Estimates, from a fitted model

Columns: ML-estimated volume per atom [Å³]; ML-estimated melting point [K]
MgNi3S4O12: 11.93 1136
Ge6Pr2Sn3: 23.0 981
C4CdN4PtS4: 20.2 593
Ag0.99Cu0.01CrSe2: 20.7 1220
Ba8W3I2O24: 15.04 1622
FFeNaO4S: 12.14 1001
BRu6Ti2: 13.29 2024
SiH16C4Br4N2O2: 12.16 386
Cs6Cu3SiCl6O5: 26.6 878
BiCa2O6Sc: 12.88 2134
Nd2Hf0.06Sn1.94O7: 13.31 2220
As8Pd11: 16.07 1113
NH9PbC5O2Se0.1S0.9: 10.83 490
Cl2H6MgN2: 11.56 598
C9H4O2SeTe: 13.52 620
BiCeNi: 24.2 1492
K2Co3As4H20C4O12: 10.54 608
B5GdMgO10: 9.25 1466
CsK0.92Na0.08Mo3O10: 16.52 957
CO2Sr: 14.55 1329
Gd3ReSi7: 18.09 1775
Cs2TeGe2O9: 17.12 1283
Al4Be4C12CsO28: 12.90 957
SbH6C2SCl3O: 15.53 396
CoLa4OS6 (#186): 21.9 1756
Na0.08K1.92FeCoC6As6: 21.8 807
Cr7FeNd3O30Sr3: 14.55 1333
B2O6SrZr: 12.06 1884
FeKMo4O14Rb: 15.75 1031
F4H2O3S2: 13.46 212
Ag5As3Gd2In6Se10: 25.1 1149
Na2H2PbC8Br4O6: 16.81 623